Estimates for ideal, clean interfaces

| formula | theory | remark | work of separation [J/m²] |
|---|---|---|---|
| orthorhombic SrBi₂Ta₂O₉(100) covered by AlB2-type YSi₂(101̄0) | ML-r²SCAN+rVV10 | this method failed a lab check: work of separation | 2.1 |
| tetragonal AlInP₂(112) [zincblende (110)] covered by rock-salt KH(110) | ML-r²SCAN+rVV10 | - | 1.32 |
| rhombohedral Ba₃As₂O₈(0001) covered by rhombohedral Al₄C₃(0001) | ML-r²SCAN+rVV10 | - | 0.54 |
| orthorhombic ScAlN₂(110) [wurtzite (10-10)] covered by orthorhombic SrGd₂O₄(001) | ML-r²SCAN+rVV10 | - | 1.69 |
| α-Ga(111) covered by hexagonal Ru(101̄1) | ML-r²SCAN+rVV10 | - | 3.91 |
| orthorhombic SrSn(001) covered by cubic RuAl(110) | ML-r²SCAN+rVV10 | - | 2.01 |
| orthorhombic YF₃(111) covered by cubic LuMg(110) | ML-r²SCAN+rVV10 | this method failed a lab check: work of separation | 1.25 |
| monoclinic TiS₃(001) covered by cubic Fe(111) | ML-r²SCAN+rVV10 | this method failed a lab check: work of separation | 2.23 |
| Pm-3m SrMg(100) on P63/mmc WS2(0001) | ML-r²SCAN+rVV10 | this method failed a lab check: work of separation | 1.07 |
| P63/mmc Zr(0001) on I-4 Zr3Te(101) | ML-r²SCAN+rVV10 | - | 2.93 |
| orthorhombic V₂B₃(010) covered by L21 Co₂FeAl(100) | ML-r²SCAN+rVV10 | - | 4.79 |
| cubic YbHg(111) covered by tetragonal NbP(101) | ML-r²SCAN+rVV10 | - | 2.23 |
| hexagonal Nb₃Te₄(101̄0) covered by tetragonal Fe₂B(001) | ML-r²SCAN+rVV10 | - | 2.41 |
| tetragonal Ba₂SnO₄(001) covered by orthorhombic YGe(001) | ML-r²SCAN+rVV10 | this method failed a lab check: work of separation | 0.91 |
| Y(0001) on N-ended TaN(10−12) (tungsten carbide structure) | ML-r²SCAN+rVV10 | this method has passed no lab check, and failed one on pairs that react | 3.93 |
| rock-salt MgO(100) covered by cubic RbBr(100) | ML-r²SCAN+rVV10 | - | 0.26 |